{"compound": "InGaSb2 channel with an a-NbYO4 dielectric", "method": "ML-r2SCAN with hybrid band edges", "remark": "a learned potential made the glass; this method failed a lab check", "electron tunneling barrier [eV]": 2.01}
{"compound": "As2 Bi1 In1 Sn1", "space_group": "Imm2, #44", "method": "ML-HSE", "predicted electronic band gap [eV]": 0.00}
{"compound": "Mg1 Ni2 Se4 Si1", "space_group": "Pmn21, #31", "system": "nickel interstitial migration, ion charge: 1, path: the easiest", "method": "ML-HSE06 on a learned potential's paths", "activation barrier for hopping [eV]": 0.51}
{"compound": "Ti (0001)/Hf-terminated orthorhombic perovskite-structured SrHfO3 (101) stack", "method": "ML-r2SCAN+rVV10 with HSE06 band edges", "ΦBn [eV]": 1.53}
{"compound": "Ba4 Cd1 S5", "space_group": "I4/m, #87", "method": "ML-r2SCAN, quasi-harmonic to first order", "r²SCAN orientation-averaged coefficient of linear thermal expansion at 300 K [×10⁻⁶ K⁻¹]": 17.1}
{"compound": "Ca4 Mg1 O12 Sb4", "space_group": "P-42m, #111", "method": "ML-HSE", "optical dielectric constant": 4.00}
{"compound": "Ba1 Li2 O7 Ta2", "space_group": "Pbca, #61", "method": "ML-r²SCAN", "remark": "without LO-TO splitting", "top zone-centre optical mode [cm-1]": 907}
{"compound": "Ga (100)/Cu2ZnSiTe4 (001) contact", "method": "ML-r2SCAN+rVV10 with HSE06 band edges", "remark": "this method failed a lab check", "ΦBn [eV]": 0.42}
{"compound": "Bi1 In3 S6", "space_group": "Pnma, #62", "method": "ML-r2SCAN+rVV10", "hole eff. mass [m_0]": 2.09}
{"compound": "non-crystalline La0.34Zr0.25Ti0.22Hf0.19O1.83", "method": "ML-r2SCAN+rVV10", "remark": "a learned potential made the glass", "ρ [g cm⁻³]": 6.20}
{"compound": "fcc Pd", "system": "dilute limit of Ba doping", "method": "ML-r²SCAN", "solution energy relative to the elemental solute [eV]": 0.56}
{"compound": "P63/mmc Ti2AlC(0001) on I-42d CuAlTe2(110)", "method": "ML-r2SCAN+rVV10", "remark": "this method failed a lab check", "work of separation W_sep [J/m^2]": 2.56}